Estimates for ideal, clean interfaces

With estimated r2SCAN+rVV10, we obtain for the wurtz-stannite AgCd2GaS4(100)/hexagonal CdS(11-20) interface a work of separation of 1.1 J/m².
Calculations on the hexagonal NiSb(0001)/tetragonal KrF2(112) interface with estimated r2SCAN+rVV10 (remark: this method failed a lab check: work of separation) yield a work of separation of 3.4 J/m².
Calculations on the cubic YZn(111)/hexagonal Zr(0001) interface with estimated r2SCAN+rVV10 yield a work of separation of 2.9 J/m².
Calculations on the interface between CuZn(110) and VN(001) with estimated r2SCAN+rVV10 (remark: this method has passed no lab check, and failed one on pairs that react) yield a work of separation of 1.5 J/m².
With estimated r2SCAN+rVV10, we obtain for the cubic MgPd(110)/cubic CsBr(110) interface (remark: this method failed a lab check: work of separation) a work of separation of 0.5 J/m².
Calculations on the orthorhombic Rh2S3(100)/cubic BaSnO3(110) interface with estimated r2SCAN+rVV10 yield a work of separation of 1.3 J/m².
With estimated r2SCAN+rVV10, we obtain for the rutile-type IrO2(100)/monoclinic Ga2Se3(010) interface (remark: this method failed a lab check: work of separation) a work of separation of 1.3 J/m².
With estimated r2SCAN+rVV10, we obtain for the cubic CoSi2(110)/cubic V3Si(110) interface a work of separation of 4.6 J/m².
Calculations on the tetragonal TiAlN2(110) [rock salt (100)]/cubic Si(110) interface with estimated r2SCAN+rVV10 (remark: this method failed a lab check: work of separation) yield a work of separation of 1.5 J/m².
Calculations on P-3m1 Er2O2Se(0001) on P63/mmc Na3As(0001) with estimated r2SCAN+rVV10 yield a work of separation of 0.4 J/m².
With estimated r2SCAN+rVV10, we obtain for the hexagonal NbN(10-10)/cubic Li2AgSb(100) interface (remark: this method failed a lab check: work of separation) a work of separation of 1.5 J/m².
With estimated r2SCAN+rVV10, we obtain for the orthorhombic SrZnO2(100)/cubic BAs(111)B interface a work of separation of 1.2 J/m².
With estimated r2SCAN+rVV10, we obtain for P41212 Ti5Si4(001) on P4/mmm CoPt(001) a work of separation of 4.7 J/m².
Calculations on the trigonal PtSe2(0001)/face-centered cubic Au(110) interface with estimated r2SCAN+rVV10 yield a work of separation of 1.1 J/m².
With estimated r2SCAN+rVV10, we obtain for the hexagonal NbAu2(11-20)/rhombohedral BaTiO3(11-20) interface (remark: this method failed a lab check: work of separation) a work of separation of 1.4 J/m².
Calculations on the tetragonal ZrSiS(001)/tetragonal HgI2(001) interface with estimated r2SCAN+rVV10 (remark: this method failed a lab check: work of separation) yield a work of separation of 0.2 J/m².
Calculations on the monoclinic MoO2(10-1)/B2 SmRh(110) interface with estimated r2SCAN+rVV10 yield a work of separation of 2.6 J/m².
With estimated r2SCAN+rVV10, we obtain for the cubic C(110)/cubic MgS(100) interface a work of separation of 0.6 J/m².
Calculations on the orthorhombic Ca2Ge(001)/NaCl-type KI(100) interface with estimated r2SCAN+rVV10 yield a work of separation of 0.4 J/m².
Calculations on Fd-3m MgAl2O4(110) on F-43m YPtSb(110) with estimated r2SCAN+rVV10 yield a work of separation of 1.2 J/m².
With estimated r2SCAN+rVV10, we obtain for the rutile-type RuO2(110)/body-centered cubic Nb(110) interface a work of separation of 4.7 J/m².
Calculations on the cubic Li2Te(110)/zircon-type CaCrO4(100) interface with estimated r2SCAN+rVV10 yield a work of separation of 0.7 J/m².
With estimated r2SCAN+rVV10, we obtain for Pm-3m CuAu3(100) on P63/mmc BaAgP(10-10) (remark: this method failed a lab check: work of separation) a work of separation of 2 J/m².
With estimated r2SCAN+rVV10, we obtain for the α-CaF2(111)/cubic BaS(100) interface a work of separation of 0.4 J/m².
Calculations on R32 Ni3S2(10-11) on Pm-3m TiIr3(100) with estimated r2SCAN+rVV10 yield a work of separation of 3.6 J/m².
Calculations on the cubic RuAl(100)/hexagonal MgB2(10-10) interface with estimated r2SCAN+rVV10 yield a work of separation of 7.5 J/m².
Calculations on the cubic NaBr(100)/tetragonal SrHCl(001) interface with estimated r2SCAN+rVV10 yield a work of separation of 0.5 J/m².
Calculations on the monoclinic ZrTe3(10-1)/cubic MgPd(111) interface with estimated r2SCAN+rVV10 yield a work of separation of 1.8 J/m².
Calculations on the hexagonal Sm(0001)/rhombohedral Sb2Te2Se(0001) interface with estimated r2SCAN+rVV10 (remark: this method failed a lab check: work of separation) yield a work of separation of 1.7 J/m².
With estimated r2SCAN+rVV10, we obtain for the body-centered cubic Li(100)/body-centered cubic Na(110) interface a work of separation of 0.7 J/m².
Calculations on the β-Co(111)/tetragonal TeO2(101) interface with estimated r2SCAN+rVV10 (remark: this method failed a lab check: work of separation) yield a work of separation of 1.5 J/m².
Calculations on Pb(111) on N-ended Ta2N(11−21) (ε-Fe2N structure) with estimated r2SCAN+rVV10 (remark: this method has passed no lab check, and failed one on pairs that react) yield a work of separation of 0.9 J/m².